Machine-learning estimates, not calculations

- P42/mnm CoGa3(001)/P4/nmm SmSF(001) stack: ML-predicted r2SCAN+rVV10 (remark: this method failed a lab check: work of separation) work of separation 1.28 J/m²
- Pm-3n Nb3Pt(110)/P-62m Pd2Si(10-10) stack: ML-predicted r2SCAN+rVV10 work of separation 4.16 J/m²
- Pnma Ir3Si4(100)/I4/mmm Pt2Si(101) stack: ML-predicted r2SCAN+rVV10 work of separation 2.86 J/m²
- Fddd TiGe2(001)/P3121 AlAsO4(0001) stack: ML-predicted r2SCAN+rVV10 (remark: this method failed a lab check: work of separation) work of separation 1.53 J/m²